Approximate values from a learned model for possibly hypothetical materials (not simulated directly).

When ZrMnV₅SbO₁₈ [#5] is calculated with ML-HSE06, the reflectance R (hν < Eg) is 0.106.
We ran ML-HSE06 on Y2BeO4 [P21/c] and found that its reflectance R (hν < Eg) is 0.096.